However they are worded, all statements below give machine-learned estimates of the named method's results, not calculations or measurements. Some random noise has been added.

The ML-r²SCAN+rVV10 number for the interfacial work of separation (both surfaces relaxed, impurity retained by the one that binds it more strongly) of O-terminated delafossite-type PtCoO₂ (0001) covered first with fluorine at an areal density of 9.0 nm^-2 and then with Tl (0001) (remark: this method has passed no lab check, and failed one on pairs that react) is 2.2 J/m2.
The pair binding energy (isolated defects minus complex) for neutral defects for arsenic replacing hafnium neighboring bismuth replacing oxygen in o-HfO2 (Pca21), according to ML-HSE, is 6.2 eV.
Within ML-HSE, the complex binding energy (neutral pair from neutral constituents, energy cost of separating the pair) for the Fe–B complex (Fe_Ga–B_i) in CuAu-I ordered InGaAs2 (No. 115, alloy in an ordered configuration) comes to 1.0 eV.
The predicted defect binding energy (pair and separate parts all uncharged, positive means bound) for the nearest-neighbour configuration of the arsenic-on-Se substitution and the chromium adatom in monolayer MoSe₂, using ML-HSE, is 1.43 eV.
For the Cu (001)/zircon-type HfSiO₄ (101) interface with 0.72 ML of fluorine (remark: not checked against measurements), the work of separation (relaxed separated slabs minus the joined interface, per unit area, with the impurity on its preferred side) expected from ML-r²SCAN is 1.2 J/m2.
